ML-r²SCAN+rVV10 with HSE06 band edges gives AlP(110)/NaBr(100) a valence offset (film less substrate) of 1.84 eV.
ML-r²SCAN+rVV10 gives BaLiN (space group Pca21, #29) a hole mass of 1.89 m_e.
ML-DFT-r2SCAN predicts that the (001) face of NiLaBC (space group P4/nmm, #129) has a work function of 2.18 eV.
ML-r²SCAN+U gives Mn4Mg21Ca3O32 (space group Cmmm, #65) a bulk modulus of 150 GPa.
ML-r²SCAN with HSE06 band edges gives PtBi2 on GaN(0001) (remark: this method failed a lab check) an electron barrier of 0.75 eV.
ML-DFT-r2SCAN predicts that UPtNaSe3 (space group Cmcm, #63) has a bulk modulus of 39.3 GPa.
an ML model of a dielectric-dependent hybrid + SOC predicts that BaHfxTi1−xO3 (x = 0.5)/BaHfxTi1−xO3 (x = 0.75) (substrate: PbHf0.25Ti0.75O3(001)) (remark: this method failed a lab check) has a hole barrier from the first layer into the second of 0.14 eV.
ML-vdW-DF-cx predicts that Cs2Si (space group P-1, #2) has an estimated band gap of 0.00 eV.
ML-r²SCAN+rVV10 gives the SnSe(100) (Pnma)/MgSe(100) interface (remark: this method failed a lab check) a work of separation of 0.38 J/m².
ML-r²SCAN+D4 predicts that Sr2Nb2Ni9 (space group P63/mmc) has a bulk modulus of 128 GPa.
ML-r²SCAN+rVV10 with HSE06 band edges gives C2/m HgCdO2(100) on P63mc CdS(10-10) a valence offset (film less substrate) of -0.11 eV.
ML-r²SCAN+rVV10 predicts that the ZrSe3(001)/Ta2AlC(0001) interface (remark: this method failed a lab check) has a work of separation of 2.76 J/m².
ML-DFT-r2SCAN predicts that PdMnLa2 (space group P4/mmm, #123) has a formation energy of -0.34 eV per atom.
ML-DFT-r2SCAN predicts that olivine-type ErNaGeO4 has an electronic permittivity of 3.07.
ML-r²SCAN+rVV10 with HSE06 band edges predicts that a Te interstitial in InBaNaTe2 (space group P3m1, #156) (defect formation energy minimized over growth conditions) (remark: further charges may be stable) has a formation energy with Fermi level in mid gap of 1.28 eV.
ML-DFT-HSE06 gives Bi3Cu2Zn4Li3O12 (space group Fm-3, #202) an estimated band gap of 2.75 eV.